Estimated by a model fitted to DFT

Q: What does ML-HSE06 give for Ca on Ga's site next to Mo on Ga's site in beta-Ga2O3 (C2/m)?
A: The E<sub>b</sub> for (Ca<sub>Ga</sub>–Mo<sub>Ga</sub>) (q = +2) formed from Ca<sub>Ga</sub> (q = -1) + Mo<sub>Ga</sub> (q = +3) (isolated defects minus complex) is 1.31 eV.